Output of a DFT surrogate for materials that may not exist (not first-principles results)

Ge2Sb2Te5(0001) (P-3m1)/Bi12SiO20(100) (I23), lattice match 2
functional: ML-r²SCAN+rVV10
remark: this method failed a lab check
work of separation: 0.30 J/m2

CdZnTe2(112) (P-4m2) [zincblende (110)]/HfN(100) (Fm-3m)
functional: ML-r²SCAN+rVV10
remark: this method failed a lab check
work of separation: 1.11 J/m2

ZnO2H2(001) (P212121)/SiO2(01-11) (P3221)
functional: ML-r²SCAN+rVV10
remark: this method failed a lab check
work of separation: 2.24 J/m2

CuGaO2(01-12) (R-3m)/NdSe(100) (Fm-3m)
functional: ML-r²SCAN+rVV10
remark: this method failed a lab check
work of separation: 1.21 J/m2